Surrogate-model predictions

At the ML-DFT-HSE06 level, substitutional tantalum on the silicon site neighboring the oxygen self-interstitial ($\mathrm{Ta_{Si}}$–$\mathrm{O_{i}}$) in sinoite (disilicon dinitride oxide) (remark: shallow levels aren't counted) shows a transition level above valence band (-1/-3) of 6.07 eV. At the estimated DFT-HSE06 level, substitutional copper on the aluminum site neighboring nickel at an interstitial site ($\mathrm{Cu_{Al}}$–$\mathrm{Ni_{i}}$) in sapphire (aluminum oxide) (remark: shallow levels aren't counted) shows a transition level above valence band (0/-1) of 4.05 eV. According to ML-DFT-HSE06, substitutional arsenic on the oxygen site neighboring substitutional magnesium on the hafnium site ($\mathrm{As_{O}}$–$\mathrm{Mg_{Hf}}$) in m-hafnia has a binding energy (positive if they attract) (between neutral defects) of 4.05 eV. According to ML-estimated DFT-HSE06, hydrogen at an interstitial site neighboring manganese at an interstitial site ($\mathrm{H_{i}}$–$\mathrm{Mn_{i}}$) in gallium arsenide (GaAs) (remark: shallow levels aren't counted) has a transition level below conduction band (+2/+1) of 1.3 eV. At the estimated DFT-HSE06 level, copper at an interstitial site neighboring the oxygen self-interstitial ($\mathrm{Cu_{i}}$–$\mathrm{O_{i}}$) in low quartz (silica) (remark: shallow levels aren't counted) shows a transition level above valence band (+1/0) of 2.85 eV. At the ML-predicted DFT-HSE06 level, substitutional tellurium on the oxygen site neighboring substitutional zinc on the gallium site ($\mathrm{Te_{O}}$–$\mathrm{Zn_{Ga}}$) in β-gallium(III) oxide (space group C2/m, monoclinic) shows a binding energy (positive if they attract) (Te_O(+4) + Zn_Ga(+1) → Te_O–Zn_Ga(+5)) of 2.79 eV. At the ML-predicted DFT-HSE06 level, substitutional zirconium on the germanium site neighboring manganese at an interstitial site ($\mathrm{Zr_{Ge}}$–$\mathrm{Mn_{i}}$) in zinc blende Si$_{0.5}$Ge$_{0.5}$ (space group F$\bar{4}$3m, cubic) (ordered alloy) shows a binding energy (positive if they attract) (Zr_Ge(0) + Mn_i(+2) → Zr_Ge–Mn_i(+2)) of 0.46 eV. According to estimated DFT-HSE06, La on Zr's site next to Na on Zr's site in monoclinic ZrO2 (space group P21/c) has a binding energy (positive if they attract) (La_Zr(-1) + Na_Zr(-1) → La_Zr–Na_Zr(-2)) of 0.53 eV. According to ML-predicted DFT-HSE06, S on N's site next to interstitial Be in wurtzite GaN (space group P63mc) (remark: shallow levels aren't counted) has a transition level above valence band (+3/+1) of 2.82 eV. According to ML-estimated DFT-HSE06, Ag on Zn's site next to Nb on Zn's site in wurtzite ZnO (space group P63mc) (remark: shallow levels aren't counted) has a transition level above valence band (+1/0) of 2.46 eV. According to ML-estimated DFT-r2SCAN, $\mathrm{Re_{i}}$ migration in diamond-cubic carbon (q = +1) has a migration barrier of 3.93 eV. At the ML-DFT-HSE06 level, substitutional iron on the zirconium site neighboring hydrogen at an interstitial site ($\mathrm{Fe_{Zr}}$–$\mathrm{H_{i}}$) in ordered Hf$_{0.5}$Zr$_{0.5}$O$_{2}$ (space group Pc, monoclinic) (ordered alloy) shows a binding energy (positive if they attract) (Fe_Zr(-1) + H_i(+1) → Fe_Zr–H_i(0)) of 0.44 eV. According to estimated DFT-HSE06, substitutional niobium on the lanthanum site neighboring iron at an interstitial site ($\mathrm{Nb_{La}}$–$\mathrm{Fe_{i}}$) in hexagonal lanthana (space group P$\bar{3}$m1, trigonal) has a binding energy (positive if they attract) (Nb_La(-2) + Fe_i(0) → Nb_La–Fe_i(-2)) of 1.04 eV. According to ML-DFT-HSE06, substitutional manganese on the magnesium site neighboring a vacant magnesium site ($\mathrm{Mn_{Mg}}$–$\mathrm{Va_{Mg}}$) in magnesium oxide (MgO) (remark: shallow levels aren't counted) has a transition level above valence band (+1/0) of 1.01 eV. According to ML-estimated DFT-HSE06, $\mathrm{P_{i}}$ migration in 3C-silicon carbide (q = +3) has a migration barrier of 2.45 eV. At the surrogate DFT-HSE06 level, Ag on W's site next to interstitial K in 2H-WS2 (space group P63/mmc) shows a binding energy (positive if they attract) (Fermi level at mid-gap) of 1.01 eV. At the ML-predicted DFT-HSE06 level, a gallium-on-zinc antisite defect neighboring the indium self-interstitial ($\mathrm{Ga_{Zn}}$–$\mathrm{In_{i}}$) in IGZO (InGaZnO$_{4}$) (space group P2/m, monoclinic) (ordered alloy) (remark: shallow levels aren't counted) shows a transition level above valence band (+2/0) of 2.81 eV. According to estimated DFT-HSE06, $\mathrm{Se_{i}}$ migration in rutile germania (q = -2) has a migration barrier of 1.08 eV. At the ML-estimated DFT-HSE06 level, vanadium migration by the interstitial mechanism in LiTaO3 (space group R3c) (rhombohedral, charge +3) shows a migration barrier of 2.1 eV. At the surrogate DFT-HSE06 level, substitutional iron on the aluminum site neighboring hydrogen at an interstitial site ($\mathrm{Fe_{Al}}$–$\mathrm{H_{i}}$) in aluminum nitride (AlN) (remark: shallow levels aren't counted) shows a transition level above valence band (0/-1) of 4.17 eV. At the ML-predicted DFT-HSE06 level, substitutional lanthanum on the silicon site neighboring substitutional phosphorus on the silicon site ($\mathrm{La_{Si}}$–$\mathrm{P_{Si}}$) in β-silicon nitride shows a binding energy (positive if they attract) (Fermi level at the valence band's top) of 0.2 eV. According to ML-estimated DFT-HSE06, substitutional carbon on the nitrogen site neighboring substitutional molybdenum on the boron site ($\mathrm{C_{N}}$–$\mathrm{Mo_{B}}$) in boron nitride (BN) (space group F$\bar{4}$3m, cubic) has a binding energy (positive if they attract) (C_N(-1) + Mo_B(0) → C_N–Mo_B(-1)) of 0.39 eV. At the estimated DFT-HSE06 level, Cl on Si's site next to Sb on Si's site in diamond cubic Si (space group Fd-3m) (remark: shallow levels aren't counted) shows a transition level below conduction band (+1/0) of 0.29 eV. According to surrogate DFT-HSE06, P on O's site next to interstitial Na in alpha-SnO (space group P4/nmm) has a binding energy (positive if they attract) (between neutral defects) of 1.07 eV. According to ML-estimated DFT-HSE06, substitutional calcium on the indium site neighboring carbon at an interstitial site ($\mathrm{Ca_{In}}$–$\mathrm{C_{i}}$) in bixbyite indium(III) oxide (space group Ia$\bar{3}$, cubic) has a binding energy (positive if they attract) (between neutral defects) of 2.95 eV. At the surrogate DFT-r2SCAN level, Cr migration by the interstitial mechanism in BAs (space group F-43m) (zinc-blende, charge +1) shows a migration barrier of 2.04 eV.